Task: estimate the ML-DFT-HSE06 result for the cesium cadmium fluoride Cs4Cd3F10 (No. 64).
Answer: below-gap reflectance 0.0424

Task: estimate the ML-r²SCAN+rVV10 result for Pnma Li3PO4(110) on Pnma Li3PO4(100).
Answer: minimum atom–atom distance between film and substrate 1.88 Å

Task: estimate the ML-r²SCAN, against HSE06's band edges result for interstitial Cu in ordered Mg0.25Zn0.75Se (No. 121).
Answer: depth of the defect's deepest level from the nearer band edge 0.425 eV

Q: What does ML-HSE06 + SOC give for the Al0.6875Ga0.3125As0.75Sb0.25/MgSe interface (substrate: GaAs(001))?
A: The predicted band gap of Al0.6875Ga0.3125As0.75Sb0.25 is 1.50 eV.